Within ML-r2SCAN shifted to the HSE06 gap, ZnBi2HfS6 (R3, No. 146) is found to have a refractive index at 589 nm (across c) of 3.57.
Within ML-r2SCAN+U+rVV10 shifted to the HSE06 gap, ZrMn4Se3I24 (P-31m, No. 162) is found to have a refractive index at 589 nm (across c) of 2.91.
NaK2ZnBr5 (I4/mcm, No. 140) was studied in ML-r2SCAN shifted to the HSE06 gap, where its refractive index at 589 nm (across c) equals 1.76.
C20H20CuF6Ga4P (I-4, No. 82) was studied in ML-r2SCAN+rVV10 shifted to the HSE06 gap, where its refractive index at 589 nm (across c) equals 1.77.
Within ML-r2SCAN shifted to the HSE06 gap+SOC, NbF5 (niobium pentafluoride) (I4/m, No. 87) is found to have a refractive index at 589 nm (across c) of 1.60.
Within ML-r2SCAN shifted to the HSE06 gap, Cs3Li2GaS4O16 (I-42d, No. 122) is found to have a refractive index at 589 nm (across c) of 1.56.
Bi2(SeO4)3 (R-3c, No. 167) was studied in ML-r2SCAN shifted to the HSE06 gap, where its refractive index at 589 nm (across c) equals 1.83.
Within ML-r2SCAN shifted to the HSE06 gap, Nb4Al2Zn2WO18 (P4/nmm, No. 129) is found to have a refractive index at 589 nm (across c) of 2.28.
Within ML-r2SCAN+U shifted to the HSE06 gap, MnOF (P41212, No. 92) is found to have a refractive index at 589 nm (across c) of 2.39.
Pt4OS3 (P-4m2, No. 115) was studied in ML-r2SCAN shifted to the HSE06 gap, where its refractive index at 589 nm (across c) equals 3.68.
Fe2AlS4 (P4122, No. 91) was studied in ML-r2SCAN+U shifted to the HSE06 gap, where its refractive index at 589 nm (across c) equals 3.50.
TbTeF (R-3m, No. 166) was studied in ML-r2SCAN shifted to the HSE06 gap, where its refractive index at 589 nm (across c) equals 2.98.
Within ML-r2SCAN shifted to the HSE06 gap, ScPaN2Te (I4mm, No. 107) is found to have a refractive index at 589 nm (across c) of 3.92.
Within ML-r2SCAN shifted to the HSE06 gap, La2H4Te (R-3m, No. 166) is found to have a refractive index at 589 nm (across c) of 2.88.
CaPtH6 (R-3m) was studied in ML-r2SCAN shifted to the HSE06 gap, where its refractive index at 589 nm (across c) equals 2.28.
Within ML-r2SCAN shifted to the HSE06 gap, Be4CdPo4Te (I-4, No. 82) is found to have a refractive index at 589 nm (across c) of 3.28.